# Learned estimates of DFT results for known or invented materials (not first-principles results)

With ML-r2SCAN meta-GGA, we obtain for FeAg2 (C2/m, monoclinic) a plasma frequency of 5.93 eV.
Calculations on Y4C2As (Cmcm, orthorhombic) with ML-r2SCAN meta-GGA yield a plasma frequency of 1.28 eV.
Calculations on CuRh4Sc5 (P4/mmm, tetragonal) with ML-r2SCAN meta-GGA yield a plasma frequency of 4.08 eV.
Calculations on Sc3Ag8 (C2/m) with ML-r2SCAN meta-GGA yield a plasma frequency of 3.63 eV.
Calculations on Si7GeMo40P16 (Immm, orthorhombic) with ML-r2SCAN meta-GGA yield a plasma frequency of 2.89 eV.
With ML-r2SCAN meta-GGA, we obtain for VGe3B4Ru4 (P-62m, hexagonal) a plasma frequency of 2.83 eV.
With ML-r2SCAN meta-GGA, we obtain for La2CoCu2Ni10AsRu (P4/nmm, tetragonal) a plasma frequency of 2.69 eV.
Calculations on Fe5WHf2B2 (P4/mbm, tetragonal) with ML-r2SCAN meta-GGA yield a plasma frequency of 1.81 eV.
Calculations on Sc2LaZn3 (P-3m1) with ML-r2SCAN meta-GGA yield a plasma frequency of 3.25 eV.
With ML-r2SCAN, from the Fermi surface, we obtain for Cd4K3F12 (Im-3, cubic) a mean plasma frequency of 1.57 eV.
With ML-r2SCAN meta-GGA, we obtain for Cr13Mo3 (Amm2, orthorhombic) a plasma frequency of 2.69 eV.
Calculations on BiTa7P (C2/m, monoclinic) with ML-r2SCAN+rVV10, from the Fermi surface yield a mean plasma frequency of 2.57 eV.
Calculations on Fe4WV (F-43m, cubic) with ML-r2SCAN meta-GGA yield a plasma frequency of 3.49 eV.
Calculations on Fe2In2O7 (Fd-3m) with ML-r2SCAN+U yield a plasma frequency of 1.98 eV.
With ML-r2SCAN+rVV10, we obtain for CuCrLiNaTe4 (P1, triclinic) a plasma frequency of 1.80 eV.
With ML-r2SCAN meta-GGA, we obtain for W3Hf (R-3m) a plasma frequency of 5.67 eV.